Rough figures, taken from calculations and perturbed at random

| Compound | Space group | Case | Theory | Remark | Result |
|---|---|---|---|---|---|
| cubic MgO | Fm-3m, #225 | H_{i}-N_{O} associate | approximate HSE06 | - | (+1/0) charge transition level above the VBM 0.5 eV |
| monoclinic Al2O3 | C2/m, #12 | migration of the tin interstitial, θ-phase, +4 charge state | approximate r²SCAN | r2SCAN's barrier changed by +0.51 eV from the smaller supercell to the larger, so it may not be converged in the cell's size; In r2SCAN a form with the displaced host atom further from the guest, or the host further rearranged, lies up to 0.4 eV below the lowest compact form; The r2SCAN search in 100 sites also met a path whose top is at only about 1.6 eV | migration barrier along [0 0 1] 2.01 eV |
| hexagonal WS2 | P63/mmc, #194 | migration of the antimony interstitial, bulk 2H, neutral, unpaired electrons: 1 | approximate HSE06 | r2SCAN's barrier changed by -0.34 eV from the smaller supercell to the larger, so it may not be converged in the cell's size | migration barrier within the (0 0 1) plane 0.34 eV |
| wurtzite GaN | - | Zn_{Ga}-Be_{Ga} associate | approximate HSE06 | - | (−1/−2) charge transition level below the CBM 2.18 eV |